# Surrogate-model predictions for materials that may not exist

Formula; Method; Remark; Interface separation energy [J/m^2]
trigonal Sb2Te(0001) on a rhombohedral Ti2O3(0001) substrate; ML-r²SCAN+rVV10; this method failed a lab check; 1.24
Cm InGa3N4(010) [wurtzite (11-20)] on R-3m RbDyO2(10-14), fit 2; ML-r²SCAN+rVV10; this method failed a lab check; 1.33
cubic HfO2(111) on a cubic SrS(100) substrate, coincidence cell 2; ML-r²SCAN+rVV10; this method failed a lab check; 0.58
cubic Ca(111) on an orthorhombic Sr3P4(010) substrate; ML-r²SCAN+rVV10; this method failed a lab check; 1.17
tetragonal CoSn2(101) on a tetragonal AgGaSe2(110) substrate; ML-r²SCAN+rVV10; this method failed a lab check; 0.76
tetragonal Pb2ZrTiO6(110) [perovskite (100)] on a tetragonal Y2BiO2(001) substrate; ML-r²SCAN+rVV10; this method failed a lab check; 2.48
tetragonal Mo5Si3(110) on a hexagonal InGaO3(0001) substrate; ML-r²SCAN+rVV10; this method failed a lab check; 2.18
cubic GaN(111)A on a hexagonal WS2(0001) substrate, coincidence cell 2; ML-r²SCAN+rVV10; this method failed a lab check; 0.56
cubic MgS(100) on a rhombohedral InSe(0001) substrate; ML-r²SCAN+rVV10; this method failed a lab check; 0.26
cubic BP(110) on a cubic ZnSe(111)B substrate, coincidence cell 2; ML-r²SCAN+rVV10; this method failed a lab check; 0.92
P63/mmc AuSn(0001) on Pa-3 RuTe2(110), fit 3; ML-r²SCAN+rVV10; this method failed a lab check; 1.51
cubic CoGa(110) on a trigonal BaMg2P2(10-11) substrate; ML-r²SCAN+rVV10; this method failed a lab check; 1.10
cubic NbN(100) on a M'-GdTaO4(001) substrate; ML-r²SCAN+rVV10; this method failed a lab check; 1.56
P63/mmc Pt2B(0001) on P21/c LaVO4(010); ML-r²SCAN+rVV10; this method failed a lab check; 0.89
C2/c LaNbO4(110) on Pcca BiGaO3(100); ML-r²SCAN+rVV10; this method failed a lab check; 1.23
hexagonal LaZn5(10-10) on a sulvanite-type Cu3VSe4(100) substrate; ML-r²SCAN+rVV10; this method failed a lab check; 1.54